compound  symmetry  method  remark  result
In3ScSe6  C2/m, #12  ML-DFT (r2SCAN)  -  isotopically pure average lattice thermal conductivity at room temperature (r2SCAN, BTE) 1.3 W/(m K)
P4/mmm MnPt(001) on F-43m BAs(110)  -  ML-r2SCAN+rVV10 with HSE06 band edges  this method failed a lab check  n-type Schottky barrier 1.4 eV
MgNaPS4  I-4, #82  ML-r2SCAN+rVV10  -  enthalpy of formation -1.0 eV per atom
HfGe2O (001) surface  Pnna, #52  ML-r2SCAN+rVV10  -  work function 4.7 eV
Pd2CsF9  C2, #5  ML-hybrid DFT (HSE06)  -  clamped-ion dielectric permittivity ε(∞) 2.8
BiGdO3  Ama2, #40  ML-hybrid DFT (HSE06)  -  clamped-ion dielectric permittivity ε(∞) 4.4
amorphous As44Si3Se18S35  -  an ML model of a learned potential  -  specific mass 3.4 g/cm³
BaF2(111) (Fm-3m)/TiO2(110) (P42/mnm) interface  -  ML-r2SCAN+rVV10 with HSE06 band edges  -  valence band offset of the film with respect to the substrate -2.3 eV
La0.5Y0.5Al0.5In0.5O3/NaSbO3 (substrate: NaTa0.75Nb0.25O3(001))  -  an ML model of a dielectric-dependent hybrid+SOC  this method failed a lab check  valence band offset of the first layer with respect to the second layer 0.7 eV
amorphous Te95Hf5 oxynitride with 23% N  -  ML-DFT (r2SCAN)  a learned potential made the glass  static dielectric constant 22
Pt(100) (Fm-3m)/GaP(110) (F-43m)  -  ML-r2SCAN+rVV10 with HSE06 band edges  this method failed a lab check  n-type Schottky barrier 1.2 eV
Ir2Ga2Ge  Pbcn  ML-DFT (r2SCAN)  -  shear modulus 74 GPa